compound, symmetry, functional, remark, estimated energy band gap [eV]
TaSn₃Nd₃PbO₁₄, "P2₁, monoclinic", ML-r2SCAN, 4f levels left out, 3.2
Lu₂OSeF₂, "P6₃/m, hexagonal", ML-r2SCAN, -, 3.3